# Machine-learning estimates for possibly hypothetical materials (not first-principles results)

an ML model of the study of adsorption in HSE06 (starting from r2SCAN+rVV10's structures) gives Ag3Ta5Li2Cl30(010) (space group Pmm2) an adsorption energy of CO by HSE06 of -0.30 eV. ML-HSE06 predicts that CaPr6O20P4 (space group P-1) has an electronic permittivity of 3.28.